# Machine-learning estimates (not first-principles results)

With ML-r2SCAN, we obtain for Zr4Sc2Ag3Sn9 [R-3m] a bulk modulus of 89 GPa.
Calculations on CuSi8Ge12Sb3P8 [Cc] with ML-r2SCAN yield a mean linear thermal expansion at 300 K of 5.8 ppm/K.
Calculations on Ir(111) bonded to B-terminated YB2(0001) (aluminium diboride structure) with ML-r2SCAN+rVV10 (remark: this method failed a lab check) yield a work of separation of 5.27 J/m².
Calculations on ScCo2Ga(001) [Pmma] with an ML model of the study of adsorption in HSE06+D4 (starting from r2SCAN's structures) yield an adsorption energy of H by HSE06+D4 of -0.41 eV.